Rough figures, taken from calculations and perturbed at random.

The pairing energy for (F_O–Zn_Sn) (q = 0) formed from F_O (q = +1) + Zn_Sn (q = -1) (positive = bound) that approximate PBE0 assigns to a F–Zn defect pair (F_O–Zn_Sn) in cassiterite (tin dioxide) is about 1.5 eV.
Applied to an As–O defect pair (As_Ga–O_As) in ZB gallium arsenide, approximate DFT (r2SCAN) gives the pairing energy for (As_Ga–O_As) (q = +1) formed from As_Ga (q = 0) + O_As (q = +1) (positive = bound) as about 1.8 eV.
The pairing energy for EF at midgap (positive = bound) for an As–Si defect pair (As_C–Si_C) in diamond (carbon), according to approximate hybrid DFT (HSE06), is about -2.00 eV.
Checked the approximate DFT (r2SCAN) pairing energy for (Cl_S–N_S) (q = 0) formed from Cl_S (q = +1) + N_S (q = -1) (positive = bound) for a Cl–N defect pair (Cl_S–N_S) in 2H-tungsten disulfide and got about 1.17 eV.
This section concerns a Ge–vacancy defect pair (Ge_Si–V_Si) in 4H-silicon carbide (P6₃mc) (remark: Ge_Si–v_Si can rearrange into a lower defect; v_Si can rearrange into a lower defect), whose pairing energy for (Ge_Si–V_Si) (q = -2) formed from Ge_Si (q = 0) + V_Si (q = -2) (positive = bound) in approximate hybrid DFT (HSE06) is about -0.19 eV.
This section concerns a B–B defect pair (B_Mg–B_Mg) in periclase (magnesium oxide), whose pairing energy for (B_Mg–B_Mg) (q = 0) formed from B_Mg (q = 0) + B_Mg (q = 0) (positive = bound) in approximate hybrid DFT (HSE06) is about 4.83 eV.
At the approximate hybrid DFT (HSE06) level, the pairing energy for EF at the CBM (positive = bound) for a H–N defect pair (Hᵢ–Nᵢ) in diamond cubic silicon is about 1.94 eV.
Note on Ga on Al's site next to Ti on Al's site in wurtzite AlN (P63mc): pairing energy for (Ga_Al–Ti_Al) (q = 0) formed from Ga_Al (q = 0) + Ti_Al (q = 0) (positive = bound) with approximate PBE0 is about 0.2 eV.
